# Values estimated by a neural network (not first-principles results)

Calculations on Y₂Cd₁₅Te₁₅Se₃ [P2₁/c, no. 14] with ML-DFT-HSE06 yield a high-frequency relative permittivity of 7.05.
With ML-DFT-r2SCAN, we obtain for LaNi2Zr10 [Cmcm] an estimated bandgap of 0.00 eV.
Calculations on a (110) slab of CsK₂Se₄ [Fd3̄m, no. 227] with ML-DFT-r2SCAN yield a surface energy of 0.16 J/m^2.
With ML-r2SCAN on a learned potential's paths, we obtain for Po migration by the vacancy mechanism in Ba2ThPoO6 [R-3] (charge: 2, path: the easiest) an Em of 3.00 eV.